Crystal, Functional, Remark, Work of separation W_sep [J m-2]
silver(001)/tungsten monoboride (110) interface, ML-r²SCAN+rVV10, this method failed a lab check, 2.23
Rh(111) on N-ended TaN(11−21) (ε-TaN structure), ML-r²SCAN+rVV10, this method failed a lab check, 3.50
Ga(010) on N-ended Ta2N(0001) (ε-Fe2N structure), ML-r²SCAN+rVV10, this method failed a lab check, 1.51
Fe(110) on HfO2(001) (tetragonal zirconia structure), ML-r²SCAN+rVV10, this method failed a lab check, 1.79
rhodium(001)/vanadium nitride (110) interface, ML-r²SCAN+rVV10, this method failed a lab check, 4.17
CuZn(110) on Ti-ended Ti2AlC(0001) (211 MAX structure), ML-r²SCAN+rVV10, this method failed a lab check, 4.09
thallium(0001)/calcium stannate (001) interface, ML-r²SCAN+rVV10, this method failed a lab check, 0.77
Cu3Au(111) on HfO2(−111) (baddeleyite structure), ML-r²SCAN+rVV10, this method failed a lab check, 0.94
sodium(110)/osmium dioxide (110) interface, ML-r²SCAN+rVV10, this method failed a lab check, 2.24
rhodium(001)/tantalum hemicarbide (011̄1) interface, ML-r²SCAN+rVV10, this method failed a lab check, 5.19
tantalum(110)/zinc fluoride (110) interface, ML-r²SCAN+rVV10, this method failed a lab check, 1.40
AgMg(110)/α-cristobalite-type silica(101) interface, ML-r²SCAN+rVV10, this method failed a lab check, 0.25
aluminum(111)/strontium molybdate(IV) (110) interface, ML-r²SCAN+rVV10, this method failed a lab check, 1.75
platinum(111)/α-cristobalite-type silica(101) interface, ML-r²SCAN+rVV10, this method failed a lab check, 0.39
titanium aluminide (101)/bismuth oxide (010) interface, ML-r²SCAN+rVV10, this method failed a lab check, 2.38
ruthenium aluminide (110)/TaN-terminated ε-TaN-type tantalum nitride (0001) interface, ML-r²SCAN+rVV10, this method failed a lab check, 2.93